Machine-learning estimates, not calculations

compound	functional	remark	result
film of rock-salt ErAs(100) on hexagonal Ti(10-10)	estimated r2SCAN+rVV10	-	work of interfacial separation 2.5 J m-2
film of cubic BaMoO3(111) on trigonal HfTe2(0001)	estimated r2SCAN+rVV10	-	work of interfacial separation 1.01 J m-2
film of orthorhombic Sr2Nb2O7(010) on cubic MgAl2O4(110)	estimated r2SCAN+rVV10	-	work of interfacial separation 1.23 J m-2
P-3m1 Hf2N2S(0001) on Fm-3m SrF2(111)	estimated r2SCAN+rVV10	-	work of interfacial separation 0.6 J m-2
Cc Cu2GeS3(010) on F-43m ZnS(110)	estimated r2SCAN+rVV10	-	work of interfacial separation 1.3 J m-2
film of orthorhombic Cu3Ge(100) on cubic AuZn(111)	estimated r2SCAN+rVV10	-	work of interfacial separation 2.12 J m-2
film of tetragonal BAsO4(100) on skutterudite IrSb3(110)	estimated r2SCAN+rVV10	-	work of interfacial separation 0.62 J m-2
film of B2 HoRh(110) on cubic SrPd2(110)	estimated r2SCAN+rVV10	-	work of interfacial separation 2.61 J m-2
Pm-3m CuAu3(100) on Fm-3m Cu(110)	estimated r2SCAN+rVV10	-	work of interfacial separation 3.22 J m-2
film of bcc Cr(100) on cubic Cs2TeBr6(100)	estimated r2SCAN+rVV10	this method failed a lab check: work of separation	work of interfacial separation 0.36 J m-2
TiAl-terminated antiperovskite-structured Ti3AlC(111)/V(110) interface	estimated r2SCAN+rVV10	this method has passed no lab check, and failed one on pairs that react	work of separation (WoS) 4.78 J m-2
film of tetragonal Mo5Si3(101) on tetragonal KAgO(101)	estimated r2SCAN+rVV10	this method failed a lab check: work of separation	work of interfacial separation 1.78 J m-2
film of orthorhombic IrGe(001) on tetragonal Zr2Si(101)	estimated r2SCAN+rVV10	-	work of interfacial separation 3.61 J m-2
film of cubic Fe(111) on rhombohedral Al2O3(0001)	estimated r2SCAN+rVV10	this method failed a lab check: work of separation	work of interfacial separation 1.56 J m-2
film of tetragonal W5Si3(101) on trigonal SiO2(10-10)	estimated r2SCAN+rVV10	this method failed a lab check: work of separation	work of interfacial separation 2.92 J m-2
film of tetragonal MoO2(001) on hexagonal VP(10-10)	estimated r2SCAN+rVV10	-	work of interfacial separation 1.23 J m-2